YOF (space group R-3m, rhombohedral), Mn replacing Y, in the growth environment that most promotes this defect by ML-r2SCAN with HSE06 band edges (remark: further charges may be stable) → formation energy with Fermi level in mid gap 1.20 eV
Sr2(Se2O5)(SeO3) (space group R3, rhombohedral), Tm replacing Sr, in the growth environment that most promotes this defect by ML-r2SCAN with HSE06 band edges (remark: further charges may be stable) → formation energy with Fermi level in mid gap 1.27 eV
SiS2 (space group P-3m1), Sb on Si's site by an ML model of the study of a defect (r2SCAN+rVV10, against HSE06's band edges) (remark: further charges may be stable) → defect's formation energy in mid-gap, under the growth that favours it 0.58 eV
HfSnSe3 (space group P2_1/m, monoclinic), As replacing Se, in the growth environment that most promotes this defect by ML-r2SCAN with HSE06 band edges (remark: further charges may be stable) → formation energy with Fermi level in mid gap 0.46 eV
BaZn2Si2O7 (space group Cmcm, orthorhombic), Al replacing Si, in the growth environment that most promotes this defect by ML-r2SCAN with HSE06 band edges (remark: further charges may be stable) → formation energy with Fermi level in mid gap 1.00 eV
Ga3O3(PO4) (space group R3m, rhombohedral), F replacing O, in the growth environment that most promotes this defect by ML-r2SCAN with HSE06 band edges (remark: further charges may be stable) → formation energy with Fermi level in mid gap -0.23 eV
ordered Hg0.25Zn0.75Se (space group Pmn2_1, orthorhombic), Li replacing Zn by an ML model of the study of a defect (r2SCAN+rVV10, against HSE06's band edges, with one trapped carrier's self-interaction removed) (remark: further charges may be stable) → defect's formation energy in mid-gap, under the growth that favours it 0.07 eV
Ba2InO3F (space group P4/nmm, tetragonal), Li interstitial, in the growth environment that most promotes this defect by ML-r2SCAN with HSE06 band edges (remark: further charges may be stable) → formation energy with Fermi level in mid gap 0.66 eV
Bi2P4O13 (space group C2/c, monoclinic), N replacing O, in the growth environment that most promotes this defect by ML-r2SCAN with HSE06 band edges (remark: further charges may be stable) → formation energy with Fermi level in mid gap 1.10 eV
Tl4Zn3S9 (space group P3_1, trigonal), Cu interstitial by an ML model of the study of a defect (r2SCAN, against HSE06's band edges) (remark: further charges may be stable) → defect's formation energy in mid-gap, under the growth that favours it 0.21 eV
NdOCl (space group R-3m), Sm on Nd's site, in the growth that favours it most by ML-r2SCAN with HSE06 band edges (remark: further charges may be stable) → formation energy with Fermi level in mid gap 0.07 eV
ZrO2 (space group P21/c), Mn on Zr's site by an ML model of the study of a defect (r2SCAN, against HSE06's band edges) (remark: further charges may be stable) → defect's formation energy in mid-gap, under the growth that favours it 1.11 eV
V2InFeO8 (space group P-1, triclinic), antisite vanadium on the In sublattice, in the growth environment that most promotes this defect by ML-r2SCAN with HSE06 band edges (remark: further charges may be stable) → formation energy with Fermi level in mid gap 0.10 eV
AgMgInF6 (space group P4_2nm, tetragonal), Mn replacing Mg, in the growth environment that most promotes this defect by ML-r2SCAN with HSE06 band edges (remark: further charges may be stable) → formation energy with Fermi level in mid gap 0.21 eV
BaGeF6 (space group R-3m, rhombohedral), Pm replacing Ba, in the growth environment that most promotes this defect by ML-r2SCAN with HSE06 band edges (remark: further charges may be stable) → formation energy with Fermi level in mid gap -0.03 eV
LaScO3 (space group Pnma, orthorhombic), Mg replacing La, in the growth environment that most promotes this defect by ML-r2SCAN with HSE06 band edges (remark: further charges may be stable) → formation energy with Fermi level in mid gap 0.43 eV
MgGeSb2 (space group I-42d, tetragonal), Al replacing Mg by an ML model of the study of a defect (r2SCAN+rVV10, against HSE06's band edges) (remark: further charges may be stable) → defect's formation energy in mid-gap, under the growth that favours it 0.51 eV
ordered Ga0.875Al0.125Sb (space group F-43m, cubic), Ni replacing Ga, in the growth environment that most promotes this defect by ML-r2SCAN+rVV10 with HSE06 band edges (remark: further charges may be stable) → formation energy with Fermi level in mid gap 1.50 eV
HgBeS2 (space group P-4m2, tetragonal), vacancy on the Be sublattice, in the growth environment that most promotes this defect by ML-r2SCAN with HSE06 band edges (remark: further charges may be stable) → formation energy with Fermi level in mid gap 1.03 eV
ordered Mg0.25Cd0.75Te (space group Amm2, orthorhombic), I replacing Te by an ML model of the study of a defect (r2SCAN+rVV10, against HSE06's band edges, with one trapped carrier's self-interaction removed) (remark: further charges may be stable) → defect's formation energy in mid-gap, under the growth that favours it 0.19 eV
SiC (space group F-43m, cubic), Co replacing Si by an ML model of the study of a defect (r2SCAN, against HSE06's band edges) (remark: further charges may be stable) → defect's formation energy in mid-gap, under the growth that favours it 3.58 eV
YGaO2Se (space group P2_1/m, monoclinic), vacancy on the O sublattice, in the growth environment that most promotes this defect by ML-r2SCAN with HSE06 band edges (remark: further charges may be stable) → formation energy with Fermi level in mid gap 1.19 eV
KYCd2S4 (space group R3m), P on S's site by an ML model of the study of a defect (r2SCAN+rVV10, against HSE06's band edges, with one trapped carrier's self-interaction removed) (remark: further charges may be stable) → defect's formation energy in mid-gap, under the growth that favours it 1.14 eV
BaCaMgSb2 (space group Cmc2_1, orthorhombic), vacancy on the Ba sublattice, in the growth environment that most promotes this defect by ML-r2SCAN with HSE06 band edges (remark: further charges may be stable) → formation energy with Fermi level in mid gap 1.42 eV
Ca6SnO8 (space group Fm-3m), Ca on Sn's site by an ML model of the study of a defect (r2SCAN, against HSE06's band edges, with one trapped carrier's self-interaction removed) (remark: further charges may be stable) → defect's formation energy in mid-gap, under the growth that favours it 1.78 eV
SrSi7P10 (space group P1, triclinic), H interstitial, in the growth environment that most promotes this defect by ML-r2SCAN with HSE06 band edges (remark: further charges may be stable) → formation energy with Fermi level in mid gap 0.50 eV
Ag2ZnSiTe3S (space group Cm, monoclinic), vacancy on the Si sublattice, in the growth environment that most promotes this defect by ML-r2SCAN+rVV10 with HSE06 band edges (remark: further charges may be stable) → formation energy with Fermi level in mid gap 1.68 eV
PmScSiO5 (space group P-1), Hf on Pm's site by an ML model of the study of a defect (r2SCAN, against HSE06's band edges, with one trapped carrier's self-interaction removed) (remark: further charges may be stable) → defect's formation energy in mid-gap, under the growth that favours it -0.15 eV
GaSi3Se4S3 (space group P1), S vacancy, in the growth that favours it most by ML-r2SCAN+rVV10 with HSE06 band edges (remark: further charges may be stable) → formation energy with Fermi level in mid gap 1.37 eV
high-temperature BaSiO3, interstitial O, in the growth environment that most promotes this defect by ML-r2SCAN with HSE06 band edges (remark: further charges may be stable) → formation energy with Fermi level in mid gap 2.01 eV
CuMg2GaSe4 (space group I-42m, tetragonal), H interstitial, in the growth environment that most promotes this defect by ML-r2SCAN with HSE06 band edges (remark: further charges may be stable) → formation energy with Fermi level in mid gap 1.74 eV
ordered In0.875Al0.125As (space group F-43m, cubic), Si replacing In, in the growth environment that most promotes this defect by ML-r2SCAN with HSE06 band edges (remark: further charges may be stable) → formation energy with Fermi level in mid gap -0.03 eV